Estimated by a model fitted to DFT

ML-predicted r2SCAN+rVV10 run on LaTaO4 (100) (P2_1/c) on top of ZrSe3 (001) (P2_1/m) finished: ideal work of separation = 0.5 J/m2
ML-predicted r2SCAN+rVV10 run on TbHg (100) (Pm-3m) on top of CoSn2 (101) (I4/mcm) finished: ideal work of separation = 2.6 J/m2
ML-predicted r2SCAN+rVV10 run on NbN (10-10) (P-6m2) on top of BaSe3 (100) (P-42_1m) (remark: this method failed a lab check: work of separation) finished: ideal work of separation = 0.4 J/m2
ML-predicted r2SCAN+rVV10 run on Fm-3m Pd(111) on Pmn21 TaIrTe4(001) finished: ideal work of separation = 1.8 J/m2
ML-predicted r2SCAN+rVV10 run on BaNb7O9 (001) (P4/mmm) on top of CrO2 (100) (P4_2/mnm) finished: ideal work of separation = 1.9 J/m2
ML-predicted r2SCAN+rVV10 run on Ca (110) (Fm-3m) on top of CaSnO3 (10-14) (R-3) (remark: this method failed a lab check: work of separation) finished: ideal work of separation = 2.3 J/m2
ML-predicted r2SCAN+rVV10 run on Cu3NbSe4 (110) (P-43m) on top of NaBr (110) (Fm-3m) finished: ideal work of separation = 0.5 J/m2
ML-predicted r2SCAN+rVV10 run on InTe (111) (Fm-3m) on top of Ba2ZrS4 (101) (I4/mmm) (remark: this method failed a lab check: work of separation) finished: ideal work of separation = 0.5 J/m2
ML-predicted r2SCAN+rVV10 run on VIr3 (100) (Pm-3m) on top of CaHBr (001) (P4/nmm) (remark: this method failed a lab check: work of separation) finished: ideal work of separation = 0.8 J/m2
ML-predicted r2SCAN+rVV10 run on NiGe (011) (MnP type) covered by Ru (0001) (remark: this method has passed no lab check, and failed one on pairs that react) finished: ideal work of separation = 3.2 J/m2
ML-predicted r2SCAN+rVV10 run on Fm-3m LaS(100) on P63/mmc Tc(0001) finished: ideal work of separation = 2.1 J/m2
ML-predicted r2SCAN+rVV10 run on Cu (110) (Fm-3m) on top of SrZn2P2 (0001) (P-3m1) (remark: this method failed a lab check: work of separation) finished: ideal work of separation = 2.2 J/m2
ML-predicted r2SCAN+rVV10 run on SrTiO3 (100) (Pm-3m) on top of Cu3NbSe4 (100) (P-43m) finished: ideal work of separation = 1 J/m2
ML-predicted r2SCAN+rVV10 run on Tb (0001) (P6_3/mmc) on top of YF3 (010) (Pnma) (remark: this method failed a lab check: work of separation) finished: ideal work of separation = 0.9 J/m2
ML-predicted r2SCAN+rVV10 run on Ta-ended Ta2AlC (0001) (211 MAX type) covered by Pd (001) (remark: this method has passed no lab check, and failed one on pairs that react) finished: ideal work of separation = 5.7 J/m2
ML-predicted r2SCAN+rVV10 run on B6P (10-11) (R-3m) on top of GeO2 (100) (P4_2/mnm) finished: ideal work of separation = 2.9 J/m2
ML-predicted r2SCAN+rVV10 run on TiIr3 (100) (Pm-3m) on top of WC (11-20) (P-6m2) finished: ideal work of separation = 5.2 J/m2
ML-predicted r2SCAN+rVV10 run on HfSi (210) (Pnma) on top of Ti (10-11) (P6_3/mmc) finished: ideal work of separation = 3.6 J/m2
ML-predicted r2SCAN+rVV10 run on CuAl2 (110) (I4/mcm) on top of BaZrO3 (110) (Pm-3m) (remark: this method failed a lab check: work of separation) finished: ideal work of separation = 1.6 J/m2
ML-predicted r2SCAN+rVV10 run on Y2BiO2 (103) (I4/mmm) on top of FeNi (001) (P4/mmm) finished: ideal work of separation = 2 J/m2
ML-predicted r2SCAN+rVV10 run on Cmcm Ta3N5(001) on Fm-3m CdF2(111) finished: ideal work of separation = 1.2 J/m2
ML-predicted r2SCAN+rVV10 run on Pm-3m Pd3Sn(100) on Pca21 Bi2MoO6(100) (remark: this method failed a lab check: work of separation) finished: ideal work of separation = 1.2 J/m2
ML-predicted r2SCAN+rVV10 run on TbAs (100) (Fm-3m) on top of Rb2Se (111) (Fm-3m) (remark: this method failed a lab check: work of separation) finished: ideal work of separation = 0.4 J/m2
ML-predicted r2SCAN+rVV10 run on Im-3m Na(110) on R3m Ga3PO7(11-20) (remark: this method failed a lab check: work of separation) finished: ideal work of separation = 2.6 J/m2
ML-predicted r2SCAN+rVV10 run on V (110) (Im-3m) on top of TaSi2 (0001) (P6_422) finished: ideal work of separation = 5.5 J/m2
ML-predicted r2SCAN+rVV10 run on C (110) (Fd-3m) on top of YNiSb (110) (F-43m) finished: ideal work of separation = 2.8 J/m2
ML-predicted r2SCAN+rVV10 run on Pnma HfSi(110) on P-6m2 WC(10-11) finished: ideal work of separation = 3.6 J/m2
ML-predicted r2SCAN+rVV10 run on I4/mmm In(101) on P63/mmc Ru(10-11) finished: ideal work of separation = 3.2 J/m2
ML-predicted r2SCAN+rVV10 run on TbHg (110) (Pm-3m) on top of Au (111) (Fm-3m) finished: ideal work of separation = 2.7 J/m2
ML-predicted r2SCAN+rVV10 run on Fm-3m LiBr(100) on Cmcm BaCu4S3(010) finished: ideal work of separation = 0.4 J/m2
ML-predicted r2SCAN+rVV10 run on Ta5Si3 (101) (I4/mcm) on top of Re (0001) (P6_3/mmc) finished: ideal work of separation = 5 J/m2
ML-predicted r2SCAN+rVV10 run on C2/m Ni3Sn4(20-1) on P63/mmc Zr3Al3C5(0001) finished: ideal work of separation = 2.4 J/m2